Learned estimates of DFT results for possibly hypothetical materials (not simulated directly)

[ML-r²SCAN + spin-orbit coupling] LiAlSiS4 [C2221]: conduction-band spin-splitting constant α = 0.049 eV Å
[ML-r²SCAN + spin-orbit coupling] CdHBr3 [P21/m]: conduction-band spin-splitting constant α = 0.000 eV Å
[ML-r²SCAN + spin-orbit coupling] Zn2HfS4 [P21/m]: conduction-band spin-splitting constant α = 0.000 eV Å
[ML-r²SCAN + spin-orbit coupling] Ba2RuH6 [Fm-3m]: conduction-band spin-splitting constant α = 0.000 eV Å
[ML-r²SCAN + spin-orbit coupling] Zn2InAsO6 [C2/c]: conduction-band spin-splitting constant α = 0.000 eV Å
[ML-r²SCAN + spin-orbit coupling] BeTl2Br2Cl2 [Pnma]: conduction-band spin-splitting constant α = 0.000 eV Å
[ML-r²SCAN + spin-orbit coupling] Rb3AgSi4 [Pmmn]: conduction-band spin-splitting constant α = 0.000 eV Å
[ML-r²SCAN + spin-orbit coupling] C16H17N5O2 [Cc]: conduction-band spin-splitting constant α = 0.011 eV Å
[ML-r²SCAN + spin-orbit coupling] RbGaPo2 [C2/c]: conduction-band spin-splitting constant α = 0.000 eV Å
[ML-r²SCAN + spin-orbit coupling] Ca3Zn2GeTe6 [P21/m]: conduction-band spin-splitting constant α = 0.000 eV Å
[ML-r²SCAN + spin-orbit coupling] KHSiO3 [Cmcm]: conduction-band spin-splitting constant α = 0.000 eV Å
[ML-r²SCAN + spin-orbit coupling] RbSrGaH6 [F-43m]: conduction-band spin-splitting constant α = 0.065 eV Å